Calculated results with some random noise added

| Crystal | Symmetry | System | Functional | Remark | Result |
|---|---|---|---|---|---|
| bixbyite In2O3 | Ia-3 | diffusion of interstitial Be, 2+ charge state | approximate HSE06 hybrid DFT | - | migration barrier (in all three dimensions) 1.79 eV |
| bixbyite O3Y2 | Ia-3 | diffusion of interstitial La, 3+ charge state | approximate r2SCAN meta-GGA | - | migration barrier (in all three dimensions) 1.93 eV |
| zinc-blende TeZn | F-43m | diffusion of interstitial Sb, 1- charge state | approximate r2SCAN meta-GGA | The final single points moved r2SCAN's barrier by +0.14 eV, so it depends on the k-points, or on which electronic state a run finds | migration barrier (in all three dimensions) 0.25 eV |
| zinc-blende InP | F-43m | diffusion of interstitial Al, 3+ charge state | approximate r2SCAN meta-GGA | - | migration barrier (in all three dimensions) 1.37 eV |
| HfO2 | Pca21 | N migration by the vacancy mechanism, polar orthorhombic, on O's site, paired with a vacancy of O, charge +1 | approximate r2SCAN meta-GGA | - | migration barrier (along [0 0 1]) 1.53 eV |
| ZrO2 | P21/c | Sn migration by the interstitial mechanism, monoclinic, charge 0 | approximate r2SCAN meta-GGA | - | migration barrier (along [1 0 1]) 2.46 eV |
| GaAs | F-43m | Se migration by the vacancy mechanism, zinc-blende, on As's site, paired with a vacancy of As, charge +2 | approximate HSE06 hybrid DFT | The guest and the vacancy have formal charges of one sign, so they may repel, and be kept together only by the definition | migration barrier (in all three dimensions) 2.18 eV |
| ordered zinc-blende Si0.5Ge0.5 | F-43m | diffusion of interstitial Ga, 1+ charge state | approximate HSE06 hybrid DFT | - | migration barrier (in all three dimensions) 1.39 eV |
| zinc-blende AlAs | F-43m | diffusion of interstitial Be, 2+ charge state | approximate HSE06 hybrid DFT | - | migration barrier (in all three dimensions) 1.35 eV |
| fluorite-type CaF2 | Fm-3m | diffusion of interstitial In, 1+ charge state | approximate r2SCAN meta-GGA | r2SCAN's barrier changed by -0.34 eV from the smaller supercell to the larger, so it may not be converged in the cell's size | migration barrier (in all three dimensions) 1.57 eV |
| rock-salt NTi | Fm-3m | migration of the Ni_Ti–V_Ti pair | approximate r2SCAN meta-GGA | - | migration barrier (in all three dimensions) 2.58 eV |
| wurtzite BeO | P6_3mc | migration of the Cl_O–V_O pair, 3+ charge state | approximate HSE06 hybrid DFT | The guest and the vacancy have formal charges of one sign, so they may repel, and be kept together only by the definition | migration barrier (within the (0 0 1) plane) 2.6 eV |
| SiC | P63mc | B migration by the vacancy mechanism, 4H, on Si's site, paired with a vacancy of Si, charge 0, unpaired electrons: 1 | approximate r2SCAN meta-GGA | - | migration barrier (within the (0 0 1) plane) 6.35 eV |
| diamond-cubic Si | Fd-3m | migration of the N_Si–V_Si pair, 1- charge state, unpaired electrons: 2 | approximate r2SCAN meta-GGA | - | migration barrier (in all three dimensions) 3.55 eV |
| bulk 2H-S2W | P6_3/mmc | diffusion of interstitial Zn, neutral charge state | approximate HSE06 hybrid DFT | - | migration barrier (within the (0 0 1) plane) 0.83 eV |
| zinc-blende BN | F-43m | diffusion of interstitial P, 1- charge state | approximate r2SCAN meta-GGA | The r2SCAN search in the smaller supercell gave a path whose top lies 0.3 eV above this path's highest saddle in that same cell | migration barrier (in all three dimensions) 5.51 eV |
| Si3N4 | P63/m | Sn migration by the interstitial mechanism, β-phase, charge +2 | approximate r2SCAN meta-GGA | - | migration barrier (along [0 0 1]) 0.2 eV |
| rhombohedral FOY | R-3m | diffusion of interstitial C, 2- charge state | approximate r2SCAN meta-GGA | At the highest saddle the closed shell isn't the lowest electronic state | migration barrier (within the (0 0 1) plane) 2.19 eV |
| wurtzite GaN | P6_3mc | diffusion of interstitial Pd, neutral charge state | approximate r2SCAN meta-GGA | - | migration barrier (within the (0 0 1) plane) 0.68 eV |
| rock-salt MgO | Fm-3m | migration of the Cu_Mg–V_Mg pair, 2- charge state, unpaired electrons: 1 | approximate HSE06 hybrid DFT | The lowest form has the vacancy as far from the guest as the definition allows, so they may repel, and be kept together only by the definition | migration barrier (in all three dimensions) 2.35 eV |
| bixbyite O3Sc2 | Ia-3 | diffusion of interstitial F, 1- charge state | approximate r2SCAN meta-GGA | - | migration barrier (in all three dimensions) 1.97 eV |
| fcc Ir | Fm-3m | diffusion of interstitial He | approximate r2SCAN meta-GGA | - | migration barrier (in all three dimensions) 0.06 eV |
| β-Ga2O3 | C2/m | diffusion of interstitial C, 4+ charge state | approximate r2SCAN meta-GGA | - | migration barrier (along [0 1 0]) 1.16 eV |
| tetragonal O3SrTi | I4/mcm | diffusion of interstitial Ag, 1+ charge state | approximate HSE06 hybrid DFT | - | migration barrier (in all three dimensions) 1.55 eV |
| ZnS | F-43m | As migration by the interstitial mechanism, zinc-blende, charge +1 | approximate r2SCAN meta-GGA | - | migration barrier (in all three dimensions) 0.66 eV |
| diamond-cubic Ge | Fd-3m | diffusion of interstitial Ag, 1+ charge state | approximate r2SCAN meta-GGA | - | migration barrier (in all three dimensions) 0.01 eV |
| diamond-cubic C | Fd-3m | diffusion of interstitial Fe, neutral charge state, unpaired electrons: 2 | approximate r2SCAN meta-GGA | - | migration barrier (in all three dimensions) 1.14 eV |
| corundum Al2O3 | R-3c | diffusion of interstitial F, 1+ charge state | approximate HSE06 hybrid DFT | At the highest saddle the closed shell isn't the lowest electronic state | migration barrier (within the (0 0 1) plane) 2.97 eV |
| AlN | P63mc | Co migration by the interstitial mechanism, wurtzite, charge 0, unpaired electrons: 1 | approximate r2SCAN meta-GGA | The lowest form's or the saddle's largest moves, in the smaller cell and then in HSE06, add up to over 0.8 Å, so HSE06's value is less sure | migration barrier (within the (0 0 1) plane) 1.01 eV |
| TiO2 | I41/amd | S migration by the interstitial mechanism, anatase, charge +2 | approximate r2SCAN meta-GGA | - | migration barrier (in all three dimensions) 1.26 eV |
| bcc Ta | Im-3m | migration of the Mo_Ta–V_Ta pair | approximate r2SCAN meta-GGA | - | migration barrier (in all three dimensions) 1.35 eV |
| zircon-type HfO4Si | I4_1/amd | diffusion of interstitial Ga, 1+ charge state | approximate r2SCAN meta-GGA | - | migration barrier (along [0 0 1]) 0.01 eV |